A fitted model's guesses for known or invented materials (not first-principles results)

Al8 Si3 in C2/m; ML-r2SCAN meta-GGA; worst-axis ρ0λ: 7 ×10⁻¹⁶ Ω m²
Sb7ScGe6O24 in P1; ML-r2SCAN meta-GGA; average volume per atom: 15 Å³/atom
Ba2 Co2 O5 in Imma; ML-r²SCAN+U; maximum phonon gap: 24 1/cm
Al1 In1 O5 Sr2 in Cmc21, temp. 300 K; ML-r2SCAN meta-GGA; phonon frequency below which 90% of the heat is carried: 215 1/cm